Calculated results with some random noise added

HfO₂ (space group Pca2₁), vacancy-assisted diffusion of substitutional indium on hafnium sites, polar orthorhombic, q = -5 by approximate DFT-r2SCAN (remark: The guest and the vacancy have formal charges of one sign, so they may repel, and be kept together only by the definition; The r2SCAN search in 96 sites also met a path whose top is at only about 2.2 eV) => migration barrier (within the (0 1 0) plane) 3.69 eV